BeCdHgTe$_4$Zn [P$\bar{1}$, triclinic], evaluated at temperature T = 300 K by ML-r²SCAN+rVV10 → isotopically pure lattice thermal conductivity 1.75 W/(m K)
CaMgC2O6(10-11)/BaSnF6(11-20) by ML-r²SCAN+rVV10 with HSE06 band edges → valence offset (film less substrate) 3.24 eV
single-layer antimonene supported on Cu$_3$Au(111) by ML-r²SCAN+rVV10 → unrelaxed work of separation 1.13 J/m²
Au$_4$CaGa$_2$Hf [P3m1, trigonal] by ML-r2SCAN → plasma frequency 4.21 eV
RbSrTe$_4$ [P4/nbm, tetragonal] by ML-r²SCAN+rVV10 → mean electron mass 0.57 electron masses
BrO$_3$ScSr$_2$ [P4/nmm, tetragonal] by ML-HSE06 → predicted band gap 5.47 eV
KAu (potassium auride) [P2$_1$/c, monoclinic] by ML-r2SCAN → electronic permittivity 6.97
amorphous zinc indium gallium oxide (Zn$_{0.36}$In$_{0.34}$Ga$_{0.3}$O$_{1.32}$) by ML-r²SCAN+rVV10 (remark: a learned potential made the glass) → formation energy -1.77 eV/atom
CaSn3F12 [P-1] by ML-r2SCAN → static permittivity 8.0
Rh alloyed with Zn (T = 750 K) by ML-r2SCAN → free energy of segregation to grain boundaries -0.24 eV
Ir$_2$Si on top of BAs(001) by ML-r²SCAN with HSE06 band edges (remark: this method failed a lab check) → electron barrier 1.38 eV
AsGaMg [P4/mbm, tetragonal] by ML-r²SCAN+rVV10 → plasma frequency 2.61 eV